Estimates for ideal, clean interfaces

According to ML-estimated r2SCAN+rVV10, trigonal CdAs2O6(10-10) with a cubic HfO2(110) overlayer has a separation work of 1.8 J/m².
At the ML-estimated r2SCAN+rVV10 level, Fm-3m Al(111) on C2/m Pt3Si(110) shows a separation work of 3.7 J/m².
At the ML-estimated r2SCAN+rVV10 level, Im-3m Fe(100) on P63/mmc Re(0001) shows a separation work of 4.6 J/m².
According to ML-estimated r2SCAN+rVV10, tetragonal Mo2B(001) with a cubic La(100) overlayer has a separation work of 3 J/m².
At the ML-estimated r2SCAN+rVV10 level, tetragonal AgInSe2(103) with a tetragonal Ti5Te4(110) overlayer (remark: this method failed a lab check: work of separation) shows a separation work of 0.6 J/m².
According to ML-estimated r2SCAN+rVV10, tetragonal PbClF(001) with a fluorite ThO2(111) overlayer has a separation work of 0.4 J/m².
According to ML-estimated r2SCAN+rVV10, P-62m Pt2Ge(10-10) on P63/mmc Sr(0001) has a separation work of 2.6 J/m².
According to ML-estimated r2SCAN+rVV10, cubic ZrO2(110) with an antifluorite Mg2Si(110) overlayer has a separation work of 1.7 J/m².
According to ML-estimated r2SCAN+rVV10, TaN(11-20) [P-6m2] with a cubic MgPd(111) overlayer has a separation work of 3.1 J/m².
At the ML-estimated r2SCAN+rVV10 level, P4/mbm YB4(100) on P63/mmc Ho(10-10) shows a separation work of 3 J/m².
According to ML-estimated r2SCAN+rVV10, monoclinic Ta2O5(110) with a PbFCl-type CaHBr(001) overlayer has a separation work of 0.3 J/m².
At the ML-estimated r2SCAN+rVV10 level, tetragonal Ti5Si4(101) with a B20 PdGa(100) overlayer shows a separation work of 2.7 J/m².
According to ML-estimated r2SCAN+rVV10, tetragonal ZrAl3(001) with a cubic FeCo(110) overlayer has a separation work of 3.9 J/m².
At the ML-estimated r2SCAN+rVV10 level, α-Ti2Se(010) with a tetragonal NbAs(001) overlayer shows a separation work of 3.9 J/m².
At the ML-estimated r2SCAN+rVV10 level, ilmenite-type CaSnO3(10-14) with a hexagonal WSe2(0001) overlayer shows a separation work of 0.4 J/m².
According to ML-estimated r2SCAN+rVV10, Cmcm ZrSi(010) on P4/mmm FePt(101) has a separation work of 3.7 J/m².